formula & space group & case & functional & IP [eV] \\
\hline
(10$\bar{1}$3) trigonal ZrCaTeO$_6$ surface & No. 162 & from the bulk band edges & ML-r2SCAN & 7.58 \\